* Mg6AlNi24Pd (P4/mmm, tetragonal): ML-DFT (r2SCAN) plasma frequency 4.10 eV
* Y6NiIr (Pmc2_1, orthorhombic): ML-DFT (r2SCAN) plasma frequency 1.50 eV
* La12In2GaCo6Mo (Amm2): ML-DFT (r2SCAN) plasma frequency 1.73 eV
* Ba4Y10NbAg2Ir (P1, triclinic): ML-DFT (r2SCAN) plasma frequency 1.31 eV
* Ge5Te4Pd (I4/mmm, tetragonal): ML-r²SCAN+rVV10, from the Fermi surface mean plasma frequency 4.54 eV
* Sc2Cr3Ge6Cl3 (Cm, monoclinic): ML-r²SCAN+rVV10 plasma frequency 1.63 eV
* ZrTiSi (P-62m): ML-DFT (r2SCAN) plasma frequency 2.53 eV
* GdRh5 (P6/mmm, hexagonal): ML-DFT (r2SCAN) plasma frequency 5.24 eV
* Sc2Al2Ge (C2/c): ML-DFT (r2SCAN) plasma frequency 3.03 eV
* Au6SnB2 (C2/m, monoclinic): ML-DFT (r2SCAN) plasma frequency 5.19 eV
* LaIrAs2 (P-6, hexagonal): ML-DFT (r2SCAN) plasma frequency 2.47 eV
* Cr5Te2Se6 (P4/mmm, tetragonal): ML-DFT (r2SCAN) plasma frequency 2.40 eV
* Sn5Sb2 (R-3m, rhombohedral): ML-DFT (r2SCAN) plasma frequency 7.70 eV
* Mn3Au4O8 (P2/m, monoclinic): ML-r²SCAN+U plasma frequency 2.03 eV
* NiCu4Ge (P4/nmm, tetragonal): ML-DFT (r2SCAN) plasma frequency 6.22 eV
* ZrPt2Mg (Fm-3m, cubic): ML-DFT (r2SCAN) plasma frequency 6.68 eV